Surrogate-model predictions

{"formula": "ZrAl3(101) [I4/mmm] on C(100) [Fd-3m]", "xc": "ML-estimated r2SCAN+rVV10", "remark": "this method failed a lab check: work of separation", "separation work [J m-2]": 4.19}
{"formula": "Sc2S3(001) [Fddd] on Cs2GeF6(110) [Fm-3m]", "xc": "ML-estimated r2SCAN+rVV10", "separation work [J m-2]": 0.43}
{"formula": "TaB(010) [Cmcm] on Nb3Te4(10-10) [P63/m]", "xc": "ML-estimated r2SCAN+rVV10", "separation work [J m-2]": 2.62}
{"formula": "I-42m V3S(110) on Fm-3m Tl2PtCl6(100)", "xc": "ML-estimated r2SCAN+rVV10", "remark": "this method failed a lab check: work of separation", "separation work [J m-2]": 0.95}